compound & symmetry & method & mh* (DOS) [m₀] \\
\hline
NaYSeS & R3m & ML-r2SCAN+rVV10 & 1.8 \\